# Values estimated by a neural network (not calculations)

MnPdOsSn (space group F-43m)
functional: ML-r²SCAN
E_form: -0.15 eV/atom

tetragonal YInBi2 (space group P4/mmm, no. 123)
functional: ML-r2SCAN+rVV10
incompressibility: 59 GPa

CaNiPdAs2 (space group I-4m2), (100) surface
functional: ML-r²SCAN
r2SCAN-calculated oxygen adsorption energy ΔE_O: -0.52 eV

triclinic Ca2Sc4O7 (space group P-1, no. 2), v(O)⁰, μ_O at the O-rich limit
functional: ML-r²SCAN
ΔE_f: 6.91 eV

orthorhombic FrClO4 (space group Pnma, no. 62)
functional: ML-r²SCAN
clamped-ion permittivity ε_∞ computed with the r2SCAN functional: 2.27

Ni2FeO2(TmO3) (space group Pbam), (001) surface
functional: ML-r2SCAN+U
E_surf: 1.43 J m⁻²

amorphous Al51Y39Ti10 oxide
functional: ML-r2SCAN+rVV10
remark: a learned potential made the glass
elastic modulus (E): 125 GPa

rhombohedral NaNbTe2 (space group R3m, no. 160), (0001) surface plane
functional: ML-r2SCAN+rVV10
VBM depth below vacuum: 1.94 eV

SmCuW2O8 (space group P-1)
functional: ML-r²SCAN
remark: without LO-TO splitting
highest phonon wavenumber at q = 0 (without LO–TO splitting): 927 cm⁻¹

amorphous Y45Co34Si21 oxynitride with 60% N
functional: ML-r2SCAN with HSE06's shift
remark: a learned potential made the glass; this method failed a lab check
predicted optical band gap E_g from the Tauc plot: 3.17 eV

non-crystalline Bi–Te (5 at.% Bi and 95 at.% Te)
functional: ML-r2SCAN with HSE06's shift
remark: a learned potential made the glass; this method failed a lab check
predicted optical band gap E_g from the Tauc plot: 0.50 eV

tetragonal Zr2ReCN (space group P4/nmm, no. 129), (001) surface plane
functional: ML-r²SCAN
E_vac − E_F: 2.33 eV

amorphous Mo50Si44Lu6 oxynitride with 50% N
functional: ML-r2SCAN+rVV10
remark: a learned potential made the glass
elastic modulus (E): 133 GPa

Hf2MgSnO7 (space group P63/m)
functional: ML-r²SCAN
static dielectric constant ε_0: 15.7

AlAs1−xPx (x = 0.4375)/GaAs0.75P0.125Sb0.125 interface grown on GaAs(001)
functional: ML-HSE06 + spin-orbit coupling
remark: this method failed a lab check
conduction band offset of GaAs0.75P0.125Sb0.125 with respect to AlAs0.5625P0.4375: 0.17 eV

β-(AlxIn1−x)2O3 (x = 0.75)/β-(AlxGa1−x)2O3 (x = 0.75) interface grown on β-AlIn0.25Ga0.75O3(001)
functional: an ML model of a dielectric-dependent hybrid + spin-orbit coupling
remark: this method failed a lab check
valence band offset of β-Al1.5In0.5O3 with respect to β-Al1.5Ga0.5O3: 0.07 eV